Properties predicted by machine learning for known or invented materials (not calculations):

crystal	functional	remark	hole barrier from the first layer into the second [eV]
In0.3125Al0.25Ga0.4375As/InGaP (In fraction 0.375) heterojunction, strained to GaAs (001)	ML-HSE06 + SOC	this method failed a lab check	0.43
In0.375Al0.125Ga0.5As0.9375P0.0625/AlSb heterojunction, strained to GaSb (001)	ML-HSE06 + SOC	this method failed a lab check	-0.05
InGaAs (In fraction 0.25)/AlAsP (P fraction 0.6875) heterojunction, strained to GaAs (001)	ML-HSE06 + SOC	this method failed a lab check	0.89
SiGe (Ge fraction 0.75)/SiGe (Ge fraction 0.25) heterojunction, strained to Si0.71875Ge0.28125 (001)	ML-HSE06 + SOC	this method failed a lab check	0.51
SiGe (Ge fraction 0.96875)/SiGe (Ge fraction 0.34375) heterojunction, strained to GaAs (001)	ML-HSE06 + SOC	this method failed a lab check	0.41
InAs/AlAs0.25Sb0.75 on AlP0.3125Sb0.6875(001)	ML-HSE06 + SOC	this method failed a lab check	-0.09
AlGaN (Al fraction 0.25)/In0.125Al0.8125Ga0.0625N heterojunction, strained to Al0.6875Ga0.3125N (0001)	ML-HSE06 + SOC	this method failed a lab check	0.24
SiSn (Sn fraction 0.125)/Zn0.5625Cd0.4375S0.875Te0.125 heterojunction, strained to GaAs (110)	ML-HSE06 + SOC	this method failed a lab check	1.19
Al0.25Ga0.75As0.75P0.25/AlGaP (Al fraction 0.625) heterojunction, strained to Al0.0625Ga0.9375As (001)	ML-HSE06 + SOC	this method failed a lab check	0.46
Al0.75Ga0.25As/CdS0.6875Se0.3125 on InAs(110)	ML-HSE06 + SOC	this method failed a lab check	1.03
In0.375Al0.625P/In0.75Al0.25As0.25P0.75 on GaAs(110)	ML-HSE06 + SOC	this method failed a lab check	-0.51
In0.375Al0.625As0.625Sb0.375/InAlAs (In fraction 0.5625) heterojunction, strained to In0.75Al0.25As (001)	ML-HSE06 + SOC	this method failed a lab check	0.29
In0.0625Al0.9375As0.3125P0.6875/AlAsP (P fraction 0.875) heterojunction, strained to GaSb (001)	ML-HSE06 + SOC	this method failed a lab check	0.06
Zn0.375Cd0.625Se/Al0.5Ga0.5As0.375Sb0.625 on InAs0.375P0.625(001)	ML-HSE06 + SOC	this method failed a lab check	-1.15
GaAsSb (Sb fraction 0.25)/CdSSe (Se fraction 0.1875) heterojunction, strained to InAs0.6875P0.3125 (001)	ML-HSE06 + SOC	this method failed a lab check	1.50
In0.4375Ga0.5625As/Hg0.375Zn0.625S0.5625Se0.4375 on GaAs(001)	ML-HSE06 + SOC	this method failed a lab check	0.92
CdSSe (Se fraction 0.875)/In0.5Ga0.5As0.4375Sb0.5625 heterojunction, strained to AlAs (001)	ML-HSE06 + SOC	this method failed a lab check	-1.49
InP/Al0.125Ga0.875As0.5625Sb0.4375 heterojunction, strained to InP (001)	ML-HSE06 + SOC	this method failed a lab check	-0.74
AlSb/In0.1875Al0.0625Ga0.75Sb heterojunction, strained to GaAs (001)	ML-HSE06 + SOC	this method failed a lab check	-0.50
AlAs/In0.5Al0.125Ga0.375P heterojunction, strained to In0.125Al0.875As (001)	ML-HSE06 + SOC	this method failed a lab check	-0.03
AlGaAs (Al fraction 0.375)/Zn0.375Cd0.1875Mg0.4375Se heterojunction, strained to In0.25Al0.75As (001)	ML-HSE06 + SOC	this method failed a lab check	1.15
GaAsSb (Sb fraction 0.25)/InAlP (In fraction 0.75) heterojunction, strained to GaSb (001)	ML-HSE06 + SOC	this method failed a lab check	0.70
InP/HgMgSe (Hg fraction 0.125) heterojunction, strained to InP (110)	ML-HSE06 + SOC	this method failed a lab check	0.97
GaAsSb (Sb fraction 0.125)/AlAs heterojunction, strained to GaP0.75Sb0.25 (110)	ML-HSE06 + SOC	this method failed a lab check	0.83